Surrogate-model predictions

C-type Y₂O₃, Ba substituting for Y complexed with F substituting for O (BaY–FO)
functional: ML-HSE06 hybrid DFT
remark: shallow levels aren't counted
transition level below conduction band (+1/0): 5.09 eV

zincite (ZnO), Fe substituting for Zn complexed with Li substituting for Zn (FeZn–LiZn)
functional: ML-predicted HSE06 hybrid DFT
remark: shallow levels aren't counted
transition level below conduction band (0/-1): 0.18 eV

cubic CaF₂, Ga substituting for Ca complexed with an interstitial Li atom (Ga_Ca–Liᵢ)
functional: ML-estimated HSE06 hybrid DFT
binding energy (positive if they attract) (Fermi level at mid-gap): -0.06 eV

rhombohedral AlLaO₃, missing Al atom complexed with an interstitial Cl atom (V_Al–Clᵢ)
functional: estimated HSE06 hybrid DFT
binding energy (positive if they attract) (between neutral defects): 3.88 eV

cubic InP (F-43m, no. 216), Lu substituting for In complexed with Ta substituting for In (LuIn–TaIn)
functional: estimated HSE06 hybrid DFT
remark: shallow levels aren't counted
transition level above valence band (+1/0): 1.19 eV

monoclinic HfO2 (P21/c), F on O's site next to P on Hf's site
functional: ML-HSE06 hybrid DFT
binding energy (positive if they attract) (between neutral defects): 2.25 eV

2H-MoS2 (P63/mmc), Zr on Mo's site next to interstitial Cl
functional: ML-HSE06 hybrid DFT
binding energy (positive if they attract) (Zr_Mo(-2) + Cl_i(+1) → Zr_Mo–Cl_i(-1)): 1.3 eV

TiO₂ (P4₂/mnm, no. 136), diffusion of the Te_O-V_O complex, rutile, q = 0
functional: ML-predicted r2SCAN meta-GGA
migration barrier: 2.79 eV

zinc-blende ZnTe, As substituting for Zn complexed with C substituting for Te (AsZn–CTe)
functional: ML-HSE06 hybrid DFT
remark: shallow levels aren't counted
transition level below conduction band (-1/-2): 0.36 eV

2H-WS2 (P63/mmc), interstitial F next to interstitial N
functional: ML-HSE06 hybrid DFT
binding energy (positive if they attract) (F_i(-1) + N_i(+1) → F_i–N_i(0)): 1.06 eV

diamond cubic Si (Fd-3m, no. 227), substitutional Ga impurity complexed with a substitutional Se impurity (GaSi–SeSi)
functional: ML-estimated HSE06 hybrid DFT
binding energy (positive if they attract) (Fermi level at the valence band's top): 1.41 eV

hexagonal La₂O₃, Be substituting for La complexed with an interstitial H atom (Be_La–Hᵢ)
functional: ML-HSE06 hybrid DFT
binding energy (positive if they attract) (Be_La(-1) + H_i(+1) → Be_La–H_i(0)): 1.01 eV

ZrHfO₄ (Pc, no. 7), As substituting for O complexed with W substituting for Hf (AsO–WHf), an ordered alloy
functional: ML-estimated HSE06 hybrid DFT
remark: shallow levels aren't counted
transition level below conduction band (+3/+1): 3.61 eV

α-quartz GeO2 (P3121), I on O's site next to I on O's site
functional: ML-HSE06 hybrid DFT
remark: shallow levels aren't counted
transition level above valence band (+1/0): 4.69 eV

zinc-blende GaAs, Mg substituting for Ga complexed with an interstitial Fe atom (Mg_Ga–Feᵢ)
functional: ML-estimated HSE06 hybrid DFT
remark: shallow levels aren't counted
transition level above valence band (0/-1): 1.09 eV

α-Al₂O₃ (R-3c, no. 167), Ta substituting for Al complexed with an interstitial H atom (Ta_Al–Hᵢ)
functional: ML-estimated HSE06 hybrid DFT
binding energy (positive if they attract) (Ta_Al(-1) + H_i(-1) → Ta_Al–H_i(-2)): 1.03 eV